the interface of AlAs1−xPx (x = 0.625) with GaAs, coherently strained to (001)-oriented GaP was studied in ML-HSE06+SOC (remark: this method failed a lab check), where its conduction band offset Ec(second layer) − Ec(first layer) equals 0.51 eV.